Q: What does ML-DFT-r2SCAN give for a crystalline Ta₃Al/Al₂O₃ gate stack, with 7 O/nm² at the interface (remark: a learned potential made the glass)?
A: The W_sep (unrelaxed) is 1.87 J m⁻².

Task: estimate the ML-r2SCAN with HSE06 band edges result for vanadium at the silicon position in As3 Sb1 Si2 Zn2 (space group #5) (under the most favorable growth conditions for the defect) (remark: further charges may be stable).
Answer: midgap formation energy 1.41 eV

Q: What does ML-r2SCAN+rVV10 give for non-crystalline Si₀.₅₈B₀.₃Al₀.₁₂O₀.₇₁₆N₀.₇₁₆ (remark: a learned potential made the glass)?
A: The Young's modulus E is 136 GPa.

Q: What does ML-r2SCAN+U give for CrNbO5 (space group P21) (remark: without LO-TO splitting)?
A: The ω_max(Γ) is 978 cm-1.

Task: estimate the ML-DFT-r2SCAN result for a crystalline Ni₃Ir/ZrO₂ gate stack, with 7 O/nm² at the interface (remark: a learned potential made the glass; this method failed a lab check).
Answer: effective metal work function 5.66 eV

Q: What does ML-DFT-r2SCAN give for a BeSi₃/Al₂O₃ gate stack (remark: a learned potential made the glass; this method failed a lab check)?
A: The effective metal work function is 3.84 eV.

Q: What does ML-r2SCAN+rVV10 give for Ge2 S2 Se1 (space group #14)?
A: The bulk elastic modulus is 16.2 GPa.

Q: What does ML-DFT-r2SCAN give for Ge1 Li2 Pb1 S3 (space group #42)?
A: The electron effective mass m* is 0.29 m₀.

Task: estimate the ML-DFT-r2SCAN result for C₁₈H₁₈ClNO (space group #2).
Answer: static ε_r 3.87

Task: estimate the ML-DFT-HSE06 result for the (100) As1 Cs2 O9 Sc3 Sn2 surface (space group #119) (from the bulk band edges).
Answer: ionisation energy 4.42 eV

Task: estimate the ML-DFT-HSE06 result for Ag1 Cs2 Cu1 S4 (space group #38).
Answer: predicted E_g 1.95 eV

Task: estimate the ML-DFT-r2SCAN result for MgZn3In4B2Pt8 (space group Pmmm).
Answer: intraband plasma frequency 5.13 eV